# ML estimates for materials that may not exist

AlAs(111)A with a TiAl(001) overlayer by ML-r2SCAN+rVV10 with HSE06 band edges (remark: this method failed a lab check) -> electron barrier 0.77 eV
AgGaSe₂(101) with a Nb(110) overlayer by ML-r2SCAN+rVV10 with HSE06 band edges (remark: this method failed a lab check) -> electron barrier 0.26 eV
HfS₂(0001) with a LaCu₂(101̄1) overlayer by ML-r2SCAN+rVV10 with HSE06 band edges (remark: this method failed a lab check) -> electron barrier 0.24 eV
C2/m CuAl(001) on Fm-3m BaO(100) by ML-r2SCAN+rVV10 with HSE06 band edges (remark: this method failed a lab check) -> electron barrier 0.33 eV
Pm-3m FeCo(110) on F-43m GaN(100) by ML-r2SCAN+rVV10 with HSE06 band edges (remark: this method failed a lab check) -> electron barrier 1.22 eV
GaF₃(101̄1) with a Mg(0001) overlayer, lattice match 2 by ML-r2SCAN+rVV10 with HSE06 band edges (remark: this method failed a lab check) -> electron barrier 0.55 eV
OsP₂(101) with a Gd₂BiO₂(001) overlayer by ML-r2SCAN+rVV10 with HSE06 band edges (remark: this method failed a lab check; 4f levels left out) -> electron barrier 0.68 eV
MoSe₂(0001) with a HfIr₃(111) overlayer by ML-r2SCAN+rVV10 with HSE06 band edges (remark: this method failed a lab check) -> electron barrier 0.51 eV